Machine-learning estimates, not calculations

## AlB2-type YSi<sub>2</sub>(10-11) on top of orthorhombic Nb<sub>2</sub>C(100)
ML-estimated r2SCAN+rVV10 results
separation work: 2.8 J m⁻²

## cubic FeRh(110) on top of tetragonal CuGaS<sub>2</sub>(101)
ML-estimated r2SCAN+rVV10 results
remark: this method failed a lab check: work of separation
separation work: 1.8 J m⁻²

## cubic V<sub>3</sub>Ge(110) on top of cubic ZnS(110)
ML-estimated r2SCAN+rVV10 results
remark: this method failed a lab check: work of separation
separation work: 2.6 J m⁻²

## cubic LaSn<sub>3</sub>(111) on top of cubic Ba<sub>3</sub>SnO(111)
ML-estimated r2SCAN+rVV10 results
separation work: 1.4 J m⁻²

## trigonal Ti<sub>3</sub>O(0001) on top of orthorhombic Hf<sub>3</sub>AlN(010)
ML-estimated r2SCAN+rVV10 results
separation work: 4 J m⁻²

## rhombohedral YOF(0001) on top of hexagonal ScAl<sub>3</sub>C<sub>3</sub>(0001)
ML-estimated r2SCAN+rVV10 results
separation work: 1.1 J m⁻²

## cubic LaS(100) on top of trirutile MgTa<sub>2</sub>O<sub>6</sub>(100)
ML-estimated r2SCAN+rVV10 results
remark: this method failed a lab check: work of separation
separation work: 1.1 J m⁻²

## Cmcm La3TaO7(110) on P63mc ZnO(0001)A
ML-estimated r2SCAN+rVV10 results
separation work: 2.3 J m⁻²

## P4/nmm HfSiS(001) on R-3c GaF3(0001)
ML-estimated r2SCAN+rVV10 results
remark: this method failed a lab check: work of separation
separation work: 0.6 J m⁻²

## L12 Ni<sub>3</sub>Si(110) on top of tetragonal TiAl(110)
ML-estimated r2SCAN+rVV10 results
separation work: 4.4 J m⁻²

## tetragonal Mo<sub>3</sub>B<sub>2</sub>(201) on top of cubic MgRh<sub>2</sub>O<sub>4</sub>(110)
ML-estimated r2SCAN+rVV10 results
remark: this method failed a lab check: work of separation
separation work: 4 J m⁻²

## Fm-3m Co(110) on P21/m TaS3(10-1)
ML-estimated r2SCAN+rVV10 results
separation work: 2.1 J m⁻²

## TiSi<sub>2</sub>(001) (Fddd) on top of cubic LaCd(111)
ML-estimated r2SCAN+rVV10 results
separation work: 2.2 J m⁻²

## tetragonal W<sub>2</sub>B(101) on top of hexagonal TaB<sub>2</sub>(0001)
ML-estimated r2SCAN+rVV10 results
separation work: 5.8 J m⁻²

## cubic HoTe(100) on top of tetragonal PrOCl(001)
ML-estimated r2SCAN+rVV10 results
remark: this method failed a lab check: work of separation
separation work: 0.3 J m⁻²

## P63/mmc Hf2S(0001) on I4/mcm TiSb2(101)
ML-estimated r2SCAN+rVV10 results
separation work: 3.1 J m⁻²